All results below come from a machine-learned surrogate that estimates what the named method would give; none is a calculation or measurement. Some random noise has been added.

When the O adatom and the Cr_W substitutional defect on neighbouring sites in 1L-WS2 is treated with estimated HSE06 hybrid DFT, the pairing energy (isolated neutral defects minus neutral pair, positive if bound) is 1.0 eV.
At the estimated r2SCAN meta-GGA level, the segregation energy (negative when the best interface site is more stable than a site inside the semiconductor) for interstitial Ru at the buried interface of a-B0.9Hf0.1O1.55-covered Si(001) (remark: an idealized interface; a learned potential made the glass) is about 0.1 eV.
Based on estimated r2SCAN+rVV10, the relaxed work of separation for Sn(100) bonded to rhombohedral trifluoride-type AlF3(01-12) with 5.2 atoms/nm² of B in between (remark: this method failed a lab check: a work of adhesion's change between two substrates) is estimated at 0.5 J/m^2.
Method: estimated r2SCAN meta-GGA; property: relaxed work of adhesion; structure: the Cu(111)/rutile-type RuO2(100) boundary decorated with 3.6e14 Mn atoms per square centimetre (remark: not checked against measurements); value: about 1.5 J/m^2.
Based on estimated r2SCAN+rVV10, the relaxed interfacial work of separation for the interface between Ni(111) and TaN(001) (rock salt type) containing an amount of Mg equivalent to 0.17 ML (remark: this method has passed no lab check, and failed one on pairs that react) is estimated at 2.3 J/m^2.
Question: For an empty S lattice site as a nearest neighbour of a single Ag adatom in 1L-MoS2, what is the neutral-pair binding energy (positive when the pair is more stable than its separate neutral parts) in estimated HSE06 hybrid DFT? Answer: 2.61 eV.
Applied to the (N_O–Cu_i) defect complex in beta-Ga2O3 (C2/m), estimated HSE06 hybrid DFT gives the pairing energy for neutral defects (positive if bound) as about 3.0 eV.
The table lists the estimated r2SCAN meta-GGA relaxed work of separation (impurity left on the energetically preferred surface) for Ir(111) bonded to O-terminated delafossite-type PtCoO2(0001) with 8.3 atoms of H per square nanometre in between (remark: not checked against measurements) as 0.40 J/m^2.
In estimated HSE06 hybrid DFT, the binding energy (positive if they attract) (between neutral defects) associated with a defect pair of a vacancy on the La sublattice and a Sn atom occupying an Al lattice site in rhombohedral LaAlO3 (R-3c) is about 3.8 eV.
Going by estimated HSE06 hybrid DFT, the neutral-interstitial binding energy for the complex formed when the Sc_i defect joins a vacancy decorated with two N on adjacent substitutional sites in Si should be 3.90 eV.
In this work, the dopant segregation energy (best interface site relative to the semiconductor interior, negative if the interface is preferred) for the Sb/Ge(110) interface with one Mg atom in place of a host Ge atom (remark: an idealized interface) at the estimated r2SCAN meta-GGA level is -0.6 eV.
The binding energy (> 0 is attractive) for neutral pair from neutral constituents obtained with estimated HSE06 hybrid DFT for the oxygen–hydrogen complex (O_i–H_Ge) in diamond-cubic germanium (Fd-3m, no. 227) is 1.5 eV.
The estimated HSE06 hybrid DFT number for the binding energy (energy released on pairing) for neutral defects of the vacancy–manganese complex (Vac_Hf–Mn_Hf) in ordered Hf0.5Zr0.5O2 (Pc, ordered arrangement of the alloy atoms) is about 1.72 eV.
Modelling Cr(110) bonded to GeO2(110) (rutile type) with Cl at 0.42 monolayer coverage in between (remark: this method failed a lab check: a work of adhesion's change between two substrates) with estimated r2SCAN+rVV10, one finds that the work of separation after relaxation is 0.42 J/m^2.
For interstitial Nb where Ni3Ge meets SiGe(001) (remark: an idealized interface), the interfacial dopant segregation energy at the estimated r2SCAN meta-GGA level of theory is -2.34 eV.
The estimated HSE06 hybrid DFT complex binding energy for neutral defects (positive if bound) for the N_O-Ta_Sn associate in rutile SnO₂ (P4₂/mnm, tetragonal) is 2.22 eV.
Density functional theory with estimated r2SCAN meta-GGA puts the segregation energy (final minus initial energy as the dopant leaves the semiconductor interior for the best interface site) for the Si-on-Ge substitution where Zr5Ge3 (Mn5Si3 type) meets Ge(111) (remark: an idealized interface) at about 0.0 eV.
